# Predictions of a model fitted to DFT for real and hypothetical materials

[ML-r2SCAN+rVV10] Fm-3m Ni(110) on I-42m NiSi3P4(102) (remark: this method failed a lab check): work of separation = 3.5 J/m²
[ML-HSE06 + spin-orbit coupling] interface of AlGaSb (Al fraction 0.3125) with AlGaAs (Al fraction 0.25), strained to InP (001) (remark: this method failed a lab check): hole barrier from the first layer into the second = 0.7 eV
[ML-r2SCAN] LiBa2GaO4 in P21/m: mean electron mass = 0.6 electron masses
[ML-r2SCAN+rVV10 with HSE06 band edges] P-4m2 CdZnTe2(100) [zincblende (110)] on I-42d ZnGeAs2(110): valence offset (film less substrate) = -0.4 eV
[ML-r2SCAN+rVV10] glassy tin indium germanium oxide (Sn0.57In0.22Ge0.21O1.89) (remark: a learned potential made the glass): density = 6.2 g/cm³
[ML-r2SCAN] amorphous Zr34In49S17 (remark: a learned potential made the glass): static dielectric constant = 21
[an ML model of a dielectric-dependent hybrid + spin-orbit coupling] interface of β-AlGaO3 with β-(Al0.375Ga0.625)2O3, strained to β-Al1.5Ga0.5O3 (010) (remark: this method failed a lab check): hole barrier from the first layer into the second = 0.0 eV
[ML-r2SCAN+rVV10] iridium ditelluride–monolayer h-BN interface: unrelaxed work of separation = 0.2 J/m²
[ML-HSE06] CdGaBr3 in Pnma: predicted band gap = 3.1 eV
[ML-HSE06 + spin-orbit coupling] interface of germanium with SnGe (Ge fraction 0.21875), strained to Si0.4375Ge0.5625 (001) (remark: this method failed a lab check): electron barrier from the first layer into the second = -0.3 eV
[ML-r2SCAN] Rb3Sc2InO6 in C2/m: hole mass = 2.9 m_e
[ML-r2SCAN] In in I4/mmm, Te as a dilute alloying solute: heat of solution from its element = 0.0 eV
[ML-r2SCAN+rVV10] Fm-3m TiN(100) on Fd-3m YNi2(100) (remark: this method failed a lab check): work of separation = 2.4 J/m²
[ML-r2SCAN] fcc Cr, In as a dilute alloying solute: heat of solution from its element = 1.1 eV
[ML-HSE06 + spin-orbit coupling] interface of In0.8125Ga0.1875As0.4375P0.5625 with indium arsenide, strained to InAs (110) (remark: this method failed a lab check): hole barrier from the first layer into the second = -0.1 eV
[ML-r2SCAN] glassy Co-Sn-N (19 at.% Sn and 4 at.% N, balance Co) (remark: a learned potential made the glass; the modulus is about 15% above a fully relaxed glass's): Young's modulus = 113 GPa
[ML-r2SCAN] BaCa2Al2N4 in Cc: electronic permittivity by r2SCAN = 5.4
[ML-r2SCAN+rVV10] magnesium bromide (0001) [P-3m1]/titanium monosilicide (110) [Pnma] interface (remark: this method failed a lab check): work of separation = 0.3 J/m²
[ML-HSE06] BiTaO4 in C2/c, Ta-on-Bi antisite (TaBi) (remark: further charges may be stable): transition level above valence band (+1/0) = 3.6 eV
[ML-HSE06] MgCdO2 in Cm, N on O's site (remark: further charges may be stable): transition level above valence band (0/-1) = 2.1 eV
[ML-r2SCAN] Rh2Ru4SnTe in P4/mmm, (113) surface: work function = 4.5 eV
[ML-r2SCAN+rVV10 with HSE06 band edges] β-NaFeO2-type lithium gallate (010) with a palladium(001) overlayer: electron barrier = 2.1 eV
[ML-r2SCAN+rVV10 with HSE06 band edges] niobium nitride (10-10) [P-6m2]/thorium tetrachloride (001) [I4_1/amd] interface (remark: this method failed a lab check): electron barrier = 2.9 eV
[ML-HSE06] K3Zn3Cr4CdF23 in P-4m2, (112)-oriented surface, from the bulk band edges: ionization potential = 8.6 eV
[ML-r2SCAN] La4MgNpAs3S10 in C2/m: mean electron mass = 0.9 electron masses
[ML-r2SCAN] Cu13Si2Sb5Pt4 in Pmm2: energy of formation = -0.1 eV per atom
[ML-RPBE] Ba11Zn11Te16Pd2Se8 in P-6m2, (0001) surface: adsorption energy of H by RPBE = 0.0 eV
[ML-r2SCAN] Al in Fm-3m, Ni as a dilute alloying solute: heat of solution from its element = -0.9 eV
[ML-r2SCAN] LiPbO2 in F-43m: mean lattice thermal conductivity with one isotope of each element at 300 K by the Boltzmann equation in r2SCAN = 2.9 W/(m K)
[ML-r2SCAN+rVV10] tantalum nitride (100)–monolayer hafnium diselenide interface: unrelaxed work of separation = 1.5 J/m²
[ML-r2SCAN] amorphous zirconia/AgW interface, interfacial oxygen 7 nm⁻² (remark: a learned potential made the glass; this method failed a lab check): effective work function = 4.8 eV
[ML-RPBE] AgPtGeTe2 in Cmc2_1, (130)-oriented surface: adsorption energy of CH3 by RPBE = 0.8 eV